Estimated by a model fitted to DFT

compound & functional & remark & result \\
\hline
Nb(110) on PdSi(111) (MnP structure) & ML-r2SCAN+rVV10 & this method has passed no lab check, and failed one on pairs that react & interface separation energy 3.8 J m-2 \\
Ca$_{2}$SnO$_{4}$(010) deposited on CdZnTe$_{2}$(100) [zincblende (110)] & ML-r2SCAN+rVV10 & - & work of separation per unit area 0.59 J m-2 \\
Na(110)–B-terminated aluminium diboride-type NbB$_{2}$(0001) interface & ML-r2SCAN+rVV10 & this method has passed no lab check, and failed one on pairs that react & interface separation energy 1.94 J m-2 \\
K(110)–scheelite-type LiYF$_{4}$(112) interface & ML-r2SCAN+rVV10 & this method failed a lab check: a work of adhesion's change between two substrates & interface separation energy 0.41 J m-2 \\